Cu2MgSiSeS3 (Pmn21)
functional: ML-r2SCAN
B/G: 2.52

ZrTiVO6 (P212121)
functional: ML-r²SCAN+U
B/G: 2.31

Ni4Ag5 (I4/mmm)
functional: ML-r2SCAN
B/G: 2.91

Co2AsPRh2O8 (Imma)
functional: ML-r2SCAN
B/G: 2.56

HfY2PdPt2Sn3 (Amm2)
functional: ML-r2SCAN
B/G: 2.32

SrIr (R-3m)
functional: ML-r2SCAN
B/G: 2.39

Ta3Mn3FeCo3Ni4Ir5 (Pmmm)
functional: ML-r2SCAN
B/G: 2.02

YScGa2 (Amm2)
functional: ML-r2SCAN
B/G: 1.52